Estimated by a model fitted to DFT

h-BN (P63/mmc), nearest-neighbor pair of P on the B site and Al on the B site / ML-predicted HSE06 / energy gain upon Al_B(0) + P_B(-1) → Al_B–P_B(-1): 0.95 eV
w-AlN, Fe_Al substitution paired with Sc substituting for Al / ML-HSE06 (remark: shallow levels aren't counted) / position of the 0/-1 level above the VBM: 3.29 eV
diamond cubic Si, complex of an interstitial vanadium atom and a substitutional silver impurity / ML-estimated HSE / association energy (positive = bound) for neutral pair from neutral constituents: 2.04 eV
4H-SiC, nearest-neighbor pair of selenium on the silicon site and nitrogen in place of one carbon atom / ML-HSE06 (remark: shallow levels aren't counted) / energy of the +1/0 transition above the valence band top: 2.82 eV
baddeleyite (ZrO2), F_O-C_i pair / ML-estimated HSE06 (remark: shallow levels aren't counted) / location of ε(+1/-1) above the valence band edge: 3.3 eV
monoclinic HfO2 (P21/c), nearest-neighbor pair of Re replacing a Hf atom and a Mn atom occupying a Hf site / ML-estimated HSE06 / binding energy of the pair in charge state +3: 0.14 eV
rutile SnO2 (P42/mnm), Ag on Sn's site next to Cu on Sn's site / ML-estimated HSE06 / fixed-charge binding energy for Ag_Sn(0) + Cu_Sn(-1) → Ag_Sn–Cu_Sn(-1): 1.18 eV
quartz-type GeO2, Ga on the Ge sublattice and the Se_O substitutional defect on neighbouring sites / surrogate HSE06 / binding energy of the +1 complex: 2.37 eV
theta-Al2O3, nearest-neighbor pair of a vacancy on the oxygen site and germanium in place of one aluminum atom / surrogate HSE06 (remark: shallow levels aren't counted) / (+3/+1) level measured from the valence band maximum: 1.99 eV
wurtzite ZnO (P63mc), Hf_Zn-V_Zn pair / ML-estimated HSE06 (remark: shallow levels aren't counted) / position of the +1/0 level above the VBM: 0.4 eV
wurtzite BeO (P63mc), P-on-O substitution and the Be monovacancy side by side / estimated HSE06 / pair binding energy for a Fermi level at mid-gap: 0.22 eV
zinc-blende CdTe, Si substituting for Cd and one Y atom in place of a host Cd atom on neighbouring sites / surrogate HSE06 (remark: shallow levels aren't counted) / +3/+1 level below the conduction band minimum: 0.51 eV